PtS2 monolayer/1T-TaSe2 by ML-r²SCAN+rVV10 -> unrelaxed separation energy per unit area 0.29 J m-2
GeS monolayer/HfTe2 by ML-r²SCAN+rVV10 -> unrelaxed separation energy per unit area 0.27 J m-2
SnS monolayer/As (0001) by ML-r²SCAN+rVV10 -> unrelaxed separation energy per unit area 0.34 J m-2
MoTe2 monolayer/Sc (10-10) by ML-r²SCAN+rVV10 -> unrelaxed separation energy per unit area 1.84 J m-2
SnS2 monolayer/PdTe2 by ML-r²SCAN+rVV10 -> unrelaxed separation energy per unit area 0.24 J m-2
MoTe2 monolayer/ZrSiTe by ML-r²SCAN+rVV10 -> unrelaxed separation energy per unit area 0.29 J m-2
BiOI monolayer/Tl (10-10) by ML-r²SCAN+rVV10 -> unrelaxed separation energy per unit area 0.32 J m-2
MoSi2N4 monolayer/Td-MoTe2 by ML-r²SCAN+rVV10 -> unrelaxed separation energy per unit area 0.27 J m-2
WSSe monolayer (S side down)/In (101) by ML-r²SCAN+rVV10 -> unrelaxed separation energy per unit area 0.42 J m-2
monolayer SnSe2 on Td-MoTe2 by ML-r²SCAN+rVV10 -> unrelaxed separation energy per unit area 0.26 J m-2
MoSSe monolayer (S side down)/HfSiS by ML-r²SCAN+rVV10 -> unrelaxed separation energy per unit area 0.30 J m-2
α-In2Se3 monolayer (octahedral In down)/Td-WTe2 by ML-r²SCAN+rVV10 -> unrelaxed separation energy per unit area 0.27 J m-2